Values estimated by a neural network for materials that may not exist:

With ML-r²SCAN+rVV10, we obtain for a ZrS3(001) [P21/m]/MgTa2O6(100) [P42/mnm] junction (remark: this method failed a lab check) a separation work of 0.24 J/m².
With ML-r²SCAN+rVV10, we obtain for a Cu2GeS3(010) [Cc]/Sb2S3(100) [Pnma] junction (remark: this method failed a lab check) a separation work of 0.35 J/m².
With ML-r²SCAN+rVV10, we obtain for a MnPt(110) [P4/mmm]/Ba2ZrO4(001) [I4/mmm] junction (remark: this method failed a lab check) a separation work of 1.24 J/m².
Calculations on a BeS(110) [F-43m]/ZnAs2(100) [Pna21] junction with ML-r²SCAN+rVV10 (remark: this method failed a lab check) yield a separation work of 0.37 J/m².
Calculations on a ZnSe(100) [F-43m]/Se(10-10) [P3121] junction, fit 2 with ML-r²SCAN+rVV10 (remark: this method failed a lab check) yield a separation work of 0.39 J/m².
Calculations on I41/a CaZnF4(112) on Fddd Ag2SO4(001) with ML-r²SCAN+rVV10 (remark: this method failed a lab check) yield a separation work of 0.84 J/m².
Calculations on Pnnm Pd2B(010) on P21/c HfO2(10-1), fit 2 with ML-r²SCAN+rVV10 (remark: this method failed a lab check) yield a separation work of 1.26 J/m².
Calculations on a La2Si2O7(001) [P21/c]/InSe(0001) [R3m] junction with ML-r²SCAN+rVV10 (remark: this method failed a lab check) yield a separation work of 0.30 J/m².
Calculations on a NbIr(100) [P4/mmm]/LaAlO3(110) [Pm-3m] junction with ML-r²SCAN+rVV10 (remark: this method failed a lab check) yield a separation work of 2.30 J/m².
Calculations on a PtCoO2(0001) [R-3m]/V3Ge(100) [Pm-3n] junction with ML-r²SCAN+rVV10 (remark: this method failed a lab check) yield a separation work of 6.43 J/m².
Calculations on P4/mbm Ta3B2(100) on Fm-3m BaO(100) with ML-r²SCAN+rVV10 (remark: this method failed a lab check) yield a separation work of 1.89 J/m².
With ML-r²SCAN+rVV10, we obtain for P42/mnm ZnSb2O6(100) on P63mc CdS(10-10) (remark: this method failed a lab check) a separation work of 0.81 J/m².
Calculations on P-62m TaN(10-10) on Pnma Nb2C(100) with ML-r²SCAN+rVV10 (remark: this method failed a lab check) yield a separation work of 4.83 J/m².
Calculations on a LaSe(100) [Fm-3m]/Mg4Ta2O9(0001) [P-3c1] junction with ML-r²SCAN+rVV10 (remark: this method failed a lab check) yield a separation work of 0.95 J/m².
Calculations on a Pd4Se(100) [P-421c]/AlAsO4(01-12) [P3121] junction with ML-r²SCAN+rVV10 (remark: this method failed a lab check) yield a separation work of 1.27 J/m².
With ML-r²SCAN+rVV10, we obtain for a SiO2(100) [P41212]/BaHCl(001) [P4/nmm] junction, fit 2 (remark: this method failed a lab check) a separation work of 1.31 J/m².
Calculations on a Cu(100) [Fm-3m]/CaSe(100) [Fm-3m] junction with ML-r²SCAN+rVV10 (remark: this method failed a lab check) yield a separation work of 1.00 J/m².
Calculations on a GaN(10-10) [P63mc]/Nb2GaC(0001) [P63/mmc] junction, fit 2 with ML-r²SCAN+rVV10 (remark: this method failed a lab check) yield a separation work of 3.79 J/m².
Calculations on Fm-3m Na2S(110) on R-3m Sr2NI(11-20), fit 2 with ML-r²SCAN+rVV10 (remark: this method failed a lab check) yield a separation work of 0.63 J/m².
Calculations on Cmc21 WP2(021) on P63mc AlN(0001)B, fit 2 with ML-r²SCAN+rVV10 (remark: this method failed a lab check) yield a separation work of 2.50 J/m².
With ML-r²SCAN+rVV10, we obtain for Cmcm CaAg(010) on P4/mbm V3B2(110), fit 3 (remark: this method failed a lab check) a separation work of 2.32 J/m².
Calculations on a Mg(0001) [P63/mmc]/KO(111) [Cmce] junction with ML-r²SCAN+rVV10 (remark: this method failed a lab check) yield a separation work of 0.21 J/m².
Calculations on a Li3TaO4(001) [C2/c]/ZnTe(110) [F-43m] junction with ML-r²SCAN+rVV10 (remark: this method failed a lab check) yield a separation work of 0.33 J/m².
Calculations on a K3Bi(0001) [P63/mmc]/ZnTe2(110) [Pa-3] junction with ML-r²SCAN+rVV10 (remark: this method failed a lab check) yield a separation work of 0.79 J/m².
Calculations on a Cs(110) [Im-3m]/Ru(0001) [P63/mmc] junction with ML-r²SCAN+rVV10 (remark: this method failed a lab check) yield a separation work of 1.23 J/m².
Calculations on a LaN(100) [Fm-3m]/CsHgF3(100) [Pm-3m] junction with ML-r²SCAN+rVV10 (remark: this method failed a lab check) yield a separation work of 2.26 J/m².
With ML-r²SCAN+rVV10, we obtain for a BaSi2O5(100) [Pnma]/SrO(100) [Fm-3m] junction (remark: this method failed a lab check) a separation work of 0.57 J/m².
With ML-r²SCAN+rVV10, we obtain for a Bi2TeO6(010) [Cmce]/HfO2(110) [Fm-3m] junction (remark: this method failed a lab check) a separation work of 1.98 J/m².
With ML-r²SCAN+rVV10, we obtain for P6/mmm ZrB2(11-20) on P42/mnm SnO2(100), fit 3 (remark: this method failed a lab check) a separation work of 3.22 J/m².
With ML-r²SCAN+rVV10, we obtain for a TiSi2(021) [Cmcm]/Rh2P(110) [Fm-3m] junction, fit 2 (remark: this method failed a lab check) a separation work of 3.31 J/m².
With ML-r²SCAN+rVV10, we obtain for a CdTe(110) [F-43m]/Li(100) [Im-3m] junction (remark: this method failed a lab check) a separation work of 1.29 J/m².
Calculations on a Ba2BiSbO6(10-14) [R-3]/CaS(100) [Fm-3m] junction with ML-r²SCAN+rVV10 (remark: this method failed a lab check) yield a separation work of 0.81 J/m².